Crystal; Symmetry; System; Functional; Remark; Result
Na3ZnBiO; Cmcm; (130) surface; ML-r²SCAN+rVV10; -; E_vac − E_VBM 3.08 eV
Sc2NHCl2; Ibam; Zn on Sc's site; an ML model of the study of a defect (r²SCAN, against HSE06's band edges); further charges may be stable; defect formation energy E_f (EF at midgap, most favorable chemical potentials) 2.41 eV
Y7Zn2Sn3Te5; Imm2; -; ML-DFT (r2SCAN); -; shear modulus of elasticity 36.4 GPa
GaTiTaO6; P-421m, tetragonal; -; ML-DFT (r2SCAN); -; κL (avg., isotopically pure, 300 K, r2SCAN-BTE) 5.0 W m⁻¹ K⁻¹
In0.1875Ga0.8125As0.25Sb0.75/In0.1875Al0.8125As0.5Sb0.5 heterostructure (substrate: GaSb(110)); -; -; ML-HSE06+SOC; this method failed a lab check; band offset CBM(In0.1875Al0.8125As0.5Sb0.5) − CBM(In0.1875Ga0.8125As0.25Sb0.75) 0.61 eV
amorphous Ga1O1.09N0.27 on GaN; -; -; ML-r²SCAN with hybrid band edges; "a learned potential made the glass; this method failed a lab check"; conduction band offset (barrier for electrons) 0.17 eV
Y3CoAl3In2; P-62m, hexagonal; -; ML-DFT (r2SCAN); -; K0 78 GPa
molybdenum; -; dilute Pd solute; ML-DFT (r2SCAN); -; heat of solution with respect to the pure elemental solute 0.95 eV
Cu2SbF; C2/m, monoclinic; -; ML-r²SCAN+rVV10; -; formation energy from the elements -0.65 eV atom⁻¹
Pt2Ge on top of diamond (001); -; -; ML-r²SCAN with HSE06 band edges; this method failed a lab check; Schottky barrier to the conduction band 4.59 eV
SrSb2(P2O7)2 (-112); P-1, triclinic; from the bulk band edges; ML-hybrid DFT (HSE06); -; E_vac − E_VBM 8.33 eV
GaP0.375As0.625/Hg0.125Zn0.6875Cd0.0625Mg0.125S0.9375Se0.0625 heterostructure (substrate: AlP0.75Sb0.25(001)); -; -; ML-HSE06+SOC; this method failed a lab check; band offset CBM(Hg0.125Zn0.6875Cd0.0625Mg0.125S0.9375Se0.0625) − CBM(GaAs0.625P0.375) -0.33 eV
CaCoB4; Pbam, orthorhombic; -; ML-DFT (r2SCAN); -; K0 186 GPa
Mg4ZnSe5; I-4, tetragonal; -; ML-DFT (r2SCAN); -; K0 53 GPa
1L ZrNCl/Pd (100) interface; -; -; ML-r²SCAN+rVV10; -; ideal work of separation (unrelaxed) 0.57 J m⁻²
Nb2AlC; Cm, monoclinic; vacancy-mediated aluminum self-diffusion, path: the easiest; ML-r²SCAN on a learned potential's paths; -; activation energy for migration 0.67 eV